Calculated results with some random noise added

Formula  Space group  System  Theory  Result
beta-silicon nitride  -  Mg_{Si}-Al_{Si} associate  approximate hybrid DFT (HSE06)  E_bind (Al_{Si}′ + Mg_{Si}′′ ⇌ (Al_{Si}-Mg_{Si})′′′, energy cost of separating the pair) -1.44 eV
β-Ga2O3  C2/m  Fe on Ga's site next to S on O's site  approximate hybrid DFT (HSE06)  E_bind (neutral defects, energy cost of separating the pair) 0.04 eV